Rough figures, taken from calculations and perturbed at random

{"compound": "polar orthorhombic hafnium oxide", "system": "Asᵢ diffusion, q=-1", "method": "approximate HSE06", "E_mig along [1 0 0] [eV]": 0.73}
{"compound": "4H-silicon carbide", "system": "O_C–V_C complex", "method": "approximate HSE06", "ε(+4/+2) − Ev [eV]": -0.07}